ML-r2SCAN meta-GGA predicts that Zr$_5$PtIn$_4$ (space group No. 123) has an Im ε$_{inter}$ at ħω = 0.5 eV of 54. ML-r2SCAN meta-GGA predicts that Y5Zr10Zn4In2CuPd2 (space group Amm2) has an Im ε$_{inter}$ at ħω = 0.5 eV of 77.